crystal, space group, functional, hole mass (along c) [m_e]
Sr2SiS4, P21/m, ML-r2SCAN+rVV10, 1.69
Ge2SiS6, "Ibam, no. 72", ML-r2SCAN+rVV10, 1.40